orthorhombic Ga4Si15Sn2O12(111) (No. 65) | an ML model of the study of adsorption in HSE06 (starting from r2SCAN's structures) | adsorption energy E_ads of CO calculated with the HSE06 hybrid functional: -0.90 eV
hexagonal ThPd3(0001) (No. 194) | ML-RPBE | RPBE adsorption energy of CO: -0.76 eV